Within ML-DFT-r2SCAN, potassium lanthanum tungsten oxide (KLaW$_{2}$O$_{8}$) (#82) is found to have a compression modulus of 74 GPa.

Within ML-DFT-r2SCAN, Ba$_{2}$(BO$_{3}$)F (#14) is found to have a low-frequency dielectric constant of 11.3.

Within ML-r²SCAN+rVV10 with HSE06 band edges, a trigonal Ag$_{2}$F(10-10) contact on cubic IrP$_{3}$(100) (remark: this method failed a lab check) is found to have a φ$_{Bn}$ of 1.06 eV.

Ca3Co2Hf2SiO12 (I41/acd) was studied in ML-DFT-r2SCAN, where its shear modulus of elasticity equals 69 GPa.

Within ML-DFT-r2SCAN, La10Mn7Ni2Pd12 (Pbcm) is found to have an estimated electronic band gap of 0.00 eV.

Within ML-DFT-r2SCAN, Li2MnSiS4 (Pnma) is found to have a low-frequency dielectric constant of 7.2.

Within ML-r²SCAN+rVV10, orthorhombic W$_{2}$C(101)/orthorhombic Y$_{3}$Ge$_{4}$(001) (remark: this method failed a lab check) is found to have a work of separation (WoS) of 3.51 J/m2.

Within ML-HSE06 on a learned potential's paths, C vacancy migration in C$_{12}$H$_{22}$N$_{4}$O$_{2}$ (#43) (ion charge: 2, path: the easiest) is found to have a migration barrier of 1.06 eV.

an InAlP (6.25% In)/MgS heterostructure on a (001) GaAs substrate was studied in ML-HSE06 + spin-orbit coupling (remark: this method failed a lab check), where its VBO (first layer relative to the second layer) equals 1.89 eV.

Mg$_{8}$Te$_{6}$SeS (#215) was studied in ML-DFT-HSE06, where its ion-clamped dielectric constant equals 4.78.

A (010)-oriented surface of zinc hafnium oxide (ZnHfO$_{3}$) (#7) (from the bulk band edges) was studied in ML-r²SCAN+U, where its IP equals 7.13 eV.

Within ML-r²SCAN+rVV10 with HSE06 band edges, cubic GaAs(100) on a 6H SiC(0001)B substrate, lattice match 2 is found to have a VBO (film relative to the substrate) of 1.13 eV.

Within ML-HSE06 + spin-orbit coupling, an InP/In$_{0.25}$Ga$_{0.75}$As$_{0.9375}$P$_{0.0625}$ heterostructure on a (001) Zn$_{0.125}$Cd$_{0.875}$Se substrate (remark: this method failed a lab check) is found to have a CBO (second layer relative to the first layer) of -0.27 eV.

amorphous Al43Mg33Si24 oxide was studied in ML-DFT-HSE06 (remark: a learned potential made the glass), where its estimated band gap (tail states included) equals 5.17 eV.

Within ML-DFT-r2SCAN, the ScNiGa$_{2}$/GaP(100) interface is found to have an interface energy E$_{int}$ of 0.51 J/m2.

Within ML-DFT-r2SCAN, the a-SiO$_{2}$–crystalline HfC interface (remark: a learned potential made the glass) is found to have a work of separation W$_{sep}$ without relaxation of 1.02 J/m2.

BeYCrSe4 (P21) was studied in ML-DFT-PBEsol, where its formation energy from the elements equals -1.00 eV atom⁻¹.

a HgMgSe (31.25% Hg)/InP heterostructure on a (110) InAs$_{0.4375}$P$_{0.5625}$ substrate was studied in ML-HSE06 + spin-orbit coupling (remark: this method failed a lab check), where its CBO (second layer relative to the first layer) equals -0.09 eV.

Within ML-r²SCAN with HSE06 band edges, a V$_\text{O}$ center in Mg$_{3}$Be$_{8}$Zn$_{3}$C$_{2}$N$_{4}$O$_{4}$ (#166) (growth conditions giving the lowest defect formation energy) (remark: further charges may be stable) is found to have a formation energy with the Fermi level at midgap of 2.03 eV.

Within ML-r²SCAN+rVV10 with HSE06 band edges, cubic LiZnP(110) on a tetragonal AgInS$_{2}$(110) substrate is found to have a VBO (film relative to the substrate) of 0.87 eV.

Within ML-DFT-r2SCAN, LaVLi$_{2}$O$_{2}$Te$_{2}$ (#99) is found to have an electron band mass of 4.4 m₀.

Within ML-DFT-r2SCAN, a (011)-oriented surface of yttrium indium gallium oxide (YIn$_{6}$GaO$_{12}$) (#67) is found to have an IP of 6.31 eV.

Within ML-DFT-PBEsol, SbInS$_{2}$ (#193) is found to have a compression modulus of 54 GPa.

titanium tungsten oxide (TiWO$_{4}$) (#152) was studied in ML-DFT-r2SCAN, where its average linear thermal expansivity at room temperature equals 4.5 ×10⁻⁶ K⁻¹.